## Ca8P5Te in I-4
ML-DFT-r2SCAN results
plasma frequency: 1.57 eV

## melt-quenched amorphous Se61As27Ga12
ML-r²SCAN+rVV10 results
remark: a learned potential made the glass
E: 18.9 GPa

## MnSc4Te4Se in R3m
ML-r²SCAN+rVV10 results
shear elastic modulus: 31.8 GPa

## 1L antimonene/AuIn2(111) interface
ML-r²SCAN+rVV10 results
energy per unit area to separate the interface into unrelaxed slabs: 0.55 J m-2

## Pd7Sn4 in P3121
ML-DFT-r2SCAN results
plasma frequency: 3.42 eV

## BaGe2O5 in Cmce, As_{Ge} center
ML-r²SCAN with HSE06 band edges results
remark: further charges may be stable
trap level E_t − E_v (+/0): 3.41 eV

## La2Sc4WN8 in C2/m, (11-5) surface plane
ML-DFT-r2SCAN results
E_surf: 1.05 J m-2

## HgCu3Y6GeSe13 in R3
an ML model of an optimally tuned hybrid with spin-orbit coupling results
estimated band gap: 1.28 eV